Machine-learning estimates, not calculations

Task: estimate the ML-predicted r²SCAN+rVV10 result for the orthorhombic AlInN2 (110) [wurtzite (10-10)]/rhombohedral AgScO2 (0001) interface.
Answer: ideal work of separation (W_sep) 2 J/m^2